All values below are estimates from a machine-learned model of what the named method would give, not calculations or measurements. Some random noise has been added.

Method: estimated DFT-r2SCAN; property: interface segregation energy (referenced to the dopant inside the semiconductor, negative if the best interface site attracts it); structure: an interstitial oxygen atom at the junction of YSi and Ge(001) (remark: an idealized interface); value: about -2.0 eV.
What does estimated DFT-r2SCAN give for the bulk-to-interface transfer energy (dopant energy at the best interface site minus that in the semiconductor) of the PtPb4/Ge(111) interface with boron occupying one Ge site (remark: an idealized interface)? -0.40 eV.
With exchange and correlation described by estimated r2SCAN+rVV10, the work of separation (relaxed separated slabs minus the joined interface, per unit area, with the impurity on its preferred side) for La(001) on GaN(11-20) (wurtzite structure) with 2.6 atoms of aluminum per square nanometre between them (remark: this method failed its lab check) is about 2.94 J/m2.
For a system consisting of CuAu(101) deposited over aluminum at a coverage of 0.56 ML on MoO2(-101) (tugarinovite structure) (remark: this method has passed no lab check, and failed one on pairs that react), the estimated r2SCAN+rVV10 relaxed separation work (lower of the values for leaving the impurity on the film or on the substrate) is about 2.35 J/m2.
In the case of a dopant-vacancy complex of composition GaV in diamond-cubic Ge after capturing the ruthenium interstitial (remark: all defects neutral), the interstitial-to-cluster binding energy from estimated DFT-HSE06 is about 3.9 eV.
